Machine-learning estimates, not calculations

| crystal | theory | remark | work of separation [J/m²] |
|---|---|---|---|
| tetragonal InPS₄(100) covered by orthorhombic Sr₂In₂O₅(100) | ML-predicted r2SCAN+rVV10 | - | 1.25 |
| cubic HfB₁₂(111) covered by TaN(101̄0) [P6̄2m] | ML-predicted r2SCAN+rVV10 | - | 5.05 |
| rhombohedral Ni₃C(101̄4) covered by cubic ScPt(110) | ML-predicted r2SCAN+rVV10 | - | 3.68 |
| tetragonal YPO₄(100) covered by rhombohedral RbIO₃(112̄0) | ML-predicted r2SCAN+rVV10 | - | 1.05 |
| orthorhombic Ge₂ON₂(100) covered by cubic NdZn(110) | ML-predicted r2SCAN+rVV10 | this method failed a lab check: work of separation | 3.08 |
| rhombohedral CdCl₂(0001) covered by tetragonal NbTe₄(100) | ML-predicted r2SCAN+rVV10 | this method failed a lab check: work of separation | 0.21 |
| Im-3m Li(110) on P4mm BaTiO3(100) | ML-predicted r2SCAN+rVV10 | this method failed a lab check: work of separation | 1.9 |
| rhombohedral GaBO₃(101̄1) covered by tetragonal IrO₂(100) | ML-predicted r2SCAN+rVV10 | this method failed a lab check: work of separation | 1.26 |